Estimates for ideal, clean interfaces

Task: estimate the ML-predicted r2SCAN+rVV10 result for the TaC(100)/RbDyS$_2$(11$\bar{2}$0) interface (remark: this method failed a lab check: work of separation).
Answer: W$_{sep}$ 0.9 J m⁻²